Values estimated by a neural network for known or invented materials.

Q: What does ML-r2SCAN meta-GGA give for Ba3Be on amorphous ZrO2 (remark: a learned potential made the glass)?
A: The unrelaxed W$_{ad}$ is 3.03 J/m2.

Task: estimate the ML-r2SCAN with HSE06's shift result for amorphous Si62Zr25N13 oxide (remark: a learned potential made the glass; this method failed a lab check).
Answer: predicted optical band gap (Tauc) 5.33 eV

Q: What does ML-r2SCAN+rVV10 with HSE06 band edges give for R-3m B6P(0001) on F-43m SiC(111)B, fit 2?
A: The valence band offset (film relative to the substrate) is 0.20 eV.

Q: What does ML-r2SCAN with HSE06's shift give for non-crystalline silicon aluminum boron oxynitride (Si$_{0.77}$Al$_{0.15}$B$_{0.08}$O$_{0.754}$N$_{0.754}$) (remark: a learned potential made the glass; this method failed a lab check)?
A: The predicted optical band gap (Tauc) is 5.14 eV.